Neural-network predictions for possibly hypothetical materials

[ML-r²SCAN+rVV10] a-HfO2-La2O3-SrO (18.2 mol% SrO and 13.6 mol% La2O3, balance HfO2) (remark: a learned potential made the glass): Young's modulus = 105 GPa
[ML-r²SCAN+rVV10] a-Zr0.5Sr0.21Li0.16Si0.13O0.91N0.43 (remark: a learned potential made the glass): Young's modulus = 100 GPa
[ML-r2SCAN] amorphous Fe74Ta15P11 alloy (remark: a learned potential made the glass; the modulus is about 15% above a fully relaxed glass's): Young's modulus = 152 GPa
[ML-r²SCAN+rVV10] a-Se53Si29As18 (remark: a learned potential made the glass): Young's modulus = 16.0 GPa
[ML-r²SCAN+rVV10] amorphous Ga51B38Cu11 oxide (remark: a learned potential made the glass): Young's modulus = 80 GPa
[ML-r²SCAN+rVV10] amorphous Hf53Y47 oxynitride with 47% N (remark: a learned potential made the glass): Young's modulus = 130 GPa
[ML-r²SCAN+rVV10] a-Zr0.43Y0.31B0.26O1.04N0.45 (remark: a learned potential made the glass): Young's modulus = 117 GPa
[ML-r²SCAN+rVV10] amorphous B63Si37 at 2.171 g/cm³ (remark: a learned potential made the glass): Young's modulus = 159 GPa
[ML-r2SCAN] amorphous Mo81Y19 (remark: a learned potential made the glass; the modulus is about 15% above a fully relaxed glass's): Young's modulus = 102 GPa
[ML-r²SCAN+rVV10] a-Y2O3-La2O3-HfO2 (33.9 mol% La2O3 and 21.4 mol% HfO2, balance Y2O3) (remark: a learned potential made the glass): Young's modulus = 99 GPa
[ML-r²SCAN+rVV10] amorphous Sn29Ge32In39 (remark: a learned potential made the glass): Young's modulus = 50.0 GPa
[ML-r²SCAN+rVV10] amorphous Si50Al35Sr15 oxynitride with 45% N (remark: a learned potential made the glass): Young's modulus = 136 GPa
[ML-r2SCAN] amorphous Co40Ni27Y22P11 alloy (remark: a learned potential made the glass; the modulus is about 15% above a fully relaxed glass's): Young's modulus = 98 GPa
[ML-r²SCAN+rVV10] a-GeO2-Lu2O3-Sc2O3-P2O5 (18.2 mol% Lu2O3, 5.8 mol% Sc2O3 and 5.8 mol% P2O5, balance GeO2) (remark: a learned potential made the glass): Young's modulus = 79 GPa
[ML-r²SCAN+rVV10] a-C86Ga10Hf4 (density 2.995 g/cm³) (remark: a learned potential made the glass): Young's modulus = 504 GPa
[ML-r²SCAN+rVV10] a-SiO2-Ga2O3 (25.8 mol% Ga2O3, balance SiO2) (remark: a learned potential made the glass): Young's modulus = 65 GPa